Approximate values from a learned model for possibly hypothetical materials

When amorphous In41Ge23S36 is calculated with ML-r2SCAN+rVV10 (remark: a learned potential made the glass), the Young's modulus is 47.7 GPa. When an O_F center in SrMgZnF6 (P-31c) is calculated with ML-r2SCAN with HSE06 band edges (remark: further charges may be stable), the transition level above valence band (+1/0) is 1.23 eV. We ran ML-r2SCAN meta-GGA on Ag2SrSiS4 (Pmn2_1) (remark: without LO-TO splitting) and found that its highest zone-center phonon frequency is 525 cm-1. We ran ML-r2SCAN+rVV10 on RbY2NbV2O11 (Cc) and found that its static dielectric constant is 13.2. When a Cu (111) contact to 1L BiOCl is calculated with ML-r2SCAN+rVV10, the unrelaxed work of separation is 0.41 J/m². We ran ML-r2SCAN meta-GGA on NaAgIn2Te4 (C2/m) and found that its electronic permittivity by r2SCAN is 8.4. We ran ML-r2SCAN with HSE06 band edges on ZrCr2 on β-Ga2O3(010) (remark: this method failed a lab check) and found that its electron barrier is 0.26 eV. We ran ML-r2SCAN meta-GGA on CoInF6 (Ibca) (at 300 kelvin) and found that its isotopically pure lattice thermal conductivity is 3.05 W/(m K).